| compound | theory | remark | energy of formation from the elements [eV/atom] |
|---|---|---|---|
| amorphous In45Zn35Sn20 oxide | ML-r2SCAN+rVV10 | a learned potential made the glass | -1.71 |
| Ni0.79Si0.09P0.12 amorphous alloy | ML-r2SCAN | a learned potential made the glass | -0.26 |